Estimates only: a machine-learned model predicted what each named method would give, and no value below is a calculation or measurement. Some random noise has been added.

ML-predicted DFT-HSE06 binding energy (positive if they attract) (between neutral defects) for a pair made of a vacancy on the O sublattice and a Mo substitutional on In (V_{O}–Mo_{In}) in bixbyite diindium trioxide (Ia-3): -0.4 eV.
The ML-predicted DFT-HSE06 functional places the pair binding energy (isolated defects minus complex) for neutral pair from neutral constituents for Sc on Ge's site next to W on Ge's site in rutile GeO2 (P42/mnm) at 2.1 eV.
ML-predicted DFT-HSE06 binding energy (positive if they attract) (between neutral defects) for Ba on In's site next to interstitial Ag in InGaZnO4 (P2/m, an ordered alloy): 3.15 eV.
Density functional theory with ML-predicted DFT-HSE06 puts the E_bind (positive if bound) for neutral defects for Zr_i-Hf_Al in rhombohedral perovskite AlLaO3 at about 0.60 eV.
With ML-predicted DFT-HSE06, the binding energy (positive if they attract) (between neutral defects) for the (Sc_i + Fe_Al) complex in zinc-blende AlAs (F-43m, #216) is 1.6 eV.
In the ML-predicted DFT-HSE06 description of vanadium on the W sublattice as a nearest neighbour of a single N atom replacing S in tungsten disulfide monolayer (remark: all defects neutral), the pairwise binding energy is 1.3 eV.
In the case of H on C's site next to interstitial W in C (Fd-3m), the Eb (neutral defects, positive = bound) from ML-predicted DFT-HSE06 is about 10.6 eV.
For the Ta–Zr complex (Ta_Hf–Zrᵢ) in HfO₂ (Pca2₁, orthorhombic), ML-predicted DFT-HSE06 gives the E_bind (isolated defects minus complex) for neutral pair from neutral constituents as 0.69 eV.
